# Neural-network predictions

When the (31-3) surface of Tl3AgF6 in C2/m (from the bulk band edges) is calculated with ML-r²SCAN, the IP is 6.2 eV.
We ran ML-r²SCAN on dilute-limit Sr incorporation in tetragonal Sn in I41/amd and found that its solution energy referenced to the solute's elemental chemical potential is -1.2 eV.
We ran ML-r²SCAN on rhombohedral TlGd9O14 in R3m and found that its incompressibility is 110 GPa.
When Rb3K3MgBr8 in R-3m is calculated with ML-HSE, the predicted band gap is 5.3 eV.
We ran ML-r2SCAN+U on orthorhombic MnW2O5(111) surface in Pbcn and found that its specific surface energy is 1.3 J/m^2.
We ran ML-HSE on amorphous Si31As11Ga15S43 (remark: a learned potential made the glass) and found that its predicted band gap excluding tail states is 2.4 eV.
We ran ML-r2SCAN, quasi-harmonic to first order on cubic CdGe2Br6 in Pa-3 and found that its mean linear thermal expansion coefficient at 300 K from r2SCAN is 28 10⁻⁶/K.
We ran ML-HSE on a-Si0.75Y0.16Sc0.09O1.141N0.489 (remark: a learned potential made the glass) and found that its predicted band gap including tail states is 4.5 eV.